A fitted model's guesses for materials that may not exist (not simulated directly)

Calculations on Fe3Sn on β-Ga2O3(100) with ML-r2SCAN with HSE06 band edges (remark: this method failed a lab check) yield an electron Schottky barrier of 0.63 eV. With ML-r2SCAN with HSE06 band edges, we obtain for a NbCrN contact to AlN(10-10) (remark: this method failed a lab check) an electron Schottky barrier of 2.77 eV. Calculations on a PdSn contact to AlN(000-1) with ML-r2SCAN with HSE06 band edges (remark: this method failed a lab check) yield an electron Schottky barrier of 3.33 eV. With ML-r2SCAN with HSE06 band edges, we obtain for ErSb on Si(110) (remark: this method failed a lab check; 4f levels left out) an electron Schottky barrier of 0.57 eV.